MnGePd0.7Pt0.3 has an ML-estimated characteristic Debye temperature of 220 K at room temperature.
KNd2CuSe4 has an ML-estimated volume per atom of 26.7 Å³ at room temperature.